Compound	Theory	Remark	Work of separation (WoS) [J/m^2]
LaMg3 (110)/NdMg2 (111) interface	ML-r2SCAN+rVV10	this method failed a lab check	1.76
HfW2 (110)/RbSmS2 (10-14) interface	ML-r2SCAN+rVV10	this method failed a lab check	1.69